Surrogate-model predictions

[ML-r²SCAN+rVV10] cubic CsAu (110) grown on tetragonal ZrO2 (001): work of separation = 0.5 J/m²
[ML-r²SCAN+rVV10] cubic GaP (111)A grown on trigonal MgBr2 (0001): work of separation = 0.3 J/m²